Surrogate-model predictions

Calculations on Nb (110) deposited on Hf-terminated HfB2 (0001) with surrogate r2SCAN+rVV10 (remark: this method has passed no lab check, and failed one on pairs that react) yield an interfacial cleavage energy of 4.7 J/m².

With surrogate r2SCAN+rVV10, we obtain for TaAs (101) (I4_1md)/PtSe2 (0001) (P-3m1) a work of separation (WoS) of 1 J/m².